monoclinic Na3Ta3Ti2GeO15 (P2/c)
functional: ML-HSE
estimated VBM–CBM gap: 4.46 eV

monoclinic Hf2Zn2Cd2Bi2Pb2O15 (P21/c)
functional: ML-r²SCAN
estimated VBM–CBM gap: 1.62 eV

tetragonal hafnium tungstate (I4/mmm)
functional: ML-HSE
clamped-ion dielectric permittivity ε(∞): 3.50

tetragonal AlAsF6 (P-4m2), F antisite on the As site (F(As))
functional: ML-r2SCAN+rVV10 with HSE06 band edges
remark: further charges may be stable
acceptor level (1-/0) above Ev: 2.37 eV

film of ZrC on 4H-SiC(0001)
functional: ML-r2SCAN with HSE06 band edges
remark: this method failed a lab check
n-type Schottky barrier: 1.80 eV

tetragonal SrMg2Ge2 (I4/mmm)
functional: ML-r²SCAN
shear elastic modulus: 36.2 GPa

monoclinic SrVF7 (P21/m)
functional: ML-r²SCAN
clamped-ion dielectric permittivity ε(∞): 2.76

amorphous Ge45Te46Se9
functional: ML-r2SCAN+rVV10
remark: a learned potential made the glass
formation energy: 0.03 eV/atom

tetragonal AlRh2Ge2 (P4/nmm)
functional: ML-r²SCAN
shear elastic modulus: 38.9 GPa

amorphous ScAlGeSb (atomic ratio Sc:Al:Ge:Sb = 48:11:24:17)
functional: ML-r2SCAN with HSE06's shift
remark: a learned potential made the glass; this method failed a lab check
estimated Tauc-plot optical bandgap: 2.14 eV

Sn(101) contact to 1L-PtTe2
functional: ML-r2SCAN+rVV10 with HSE06 band edges
remark: this method failed a lab check
n-type Schottky barrier: 0.70 eV

hexagonal KAu5 (P6/mmm)
functional: ML-PBEsol + SOC
room-temperature resistivity: 11.3 μΩ·cm